Within ML-r2SCAN+rVV10, monolayer Sb2Te3 on Pb(100) is found to have a Wad (unrelaxed) of 0.40 J m-2.

Within ML-r2SCAN+rVV10, monolayer PtTe2 on NbC(100) is found to have a Wad (unrelaxed) of 0.88 J m-2.

Within ML-r2SCAN+rVV10, phosphorene monolayer on a Pt3Sn(111) electrode is found to have a Wad (unrelaxed) of 2.09 J m-2.

Within ML-r2SCAN+rVV10, WSSe monolayer (S side down) on a Ni(100) electrode is found to have a Wad (unrelaxed) of 1.52 J m-2.

monolayer MoS2 on HfN(100) was studied in ML-r2SCAN+rVV10, where its Wad (unrelaxed) equals 1.52 J m-2.

WSSe monolayer (S side down) on an Al(100) electrode was studied in ML-r2SCAN+rVV10, where its Wad (unrelaxed) equals 0.39 J m-2.

PtS2 monolayer on a VN(100) electrode was studied in ML-r2SCAN+rVV10, where its Wad (unrelaxed) equals 0.95 J m-2.

Within ML-r2SCAN+rVV10, ZrSe2 monolayer on a TiN(100) electrode is found to have a Wad (unrelaxed) of 1.00 J m-2.

Within ML-r2SCAN+rVV10, monolayer Bi2Se3 on Cd(10-10) is found to have a Wad (unrelaxed) of 0.45 J m-2.

SnSe monolayer on a Sn(101) electrode was studied in ML-r2SCAN+rVV10, where its Wad (unrelaxed) equals 0.54 J m-2.

Within ML-r2SCAN+rVV10, PdS2 monolayer on a Sb(01-12) electrode is found to have a Wad (unrelaxed) of 0.36 J m-2.

MoSSe monolayer (Se side down) on a Cu3Au(111) electrode was studied in ML-r2SCAN+rVV10, where its Wad (unrelaxed) equals 0.75 J m-2.

Within ML-r2SCAN+rVV10, HfS2 monolayer on a Ru(11-20) electrode is found to have a Wad (unrelaxed) of 2.78 J m-2.

BiOBr monolayer on a VSe2 electrode was studied in ML-r2SCAN+rVV10, where its Wad (unrelaxed) equals 0.24 J m-2.

Within ML-r2SCAN+rVV10, h-BN monolayer on an As(0001) electrode is found to have a Wad (unrelaxed) of 0.24 J m-2.

PtSe2 monolayer on a NiSi2(111) electrode was studied in ML-r2SCAN+rVV10, where its Wad (unrelaxed) equals 0.72 J m-2.

Within ML-r2SCAN+rVV10, phosphorene monolayer on a ZrSiS electrode is found to have a Wad (unrelaxed) of 0.31 J m-2.

MoTe2 monolayer on a Bi(01-12) electrode was studied in ML-r2SCAN+rVV10, where its Wad (unrelaxed) equals 0.36 J m-2.

monolayer PdSe2 on Ir(111) was studied in ML-r2SCAN+rVV10, where its Wad (unrelaxed) equals 2.70 J m-2.

Within ML-r2SCAN+rVV10, monolayer HfS2 on PtTe is found to have a Wad (unrelaxed) of 0.28 J m-2.

Within ML-r2SCAN+rVV10, PdSe2 monolayer on a NbC(100) electrode is found to have a Wad (unrelaxed) of 1.24 J m-2.

ZrNCl monolayer on a Pb(100) electrode was studied in ML-r2SCAN+rVV10, where its Wad (unrelaxed) equals 0.28 J m-2.

monolayer ZrSe2 on Cu(110) was studied in ML-r2SCAN+rVV10, where its Wad (unrelaxed) equals 1.13 J m-2.

Within ML-r2SCAN+rVV10, WSi2N4 monolayer on a Zr(10-10) electrode is found to have a Wad (unrelaxed) of 0.65 J m-2.